Crystal, Space group, Case, Functional, Remark, Result
GaSc₃O₆, "Ia3̄, no. 206", native gallium interstitial (Gaᵢ), "an ML model of the study of a defect (r2SCAN, against HSE06's band edges)", further charges may be stable, defect formation enthalpy at mid-gap EF under the growth conditions most favourable to the defect 0.4 eV
RuAlSr₂O₆, "C2/m, no. 12", -, ML-r2SCAN+U and HSE06, -, low-frequency dielectric constant 23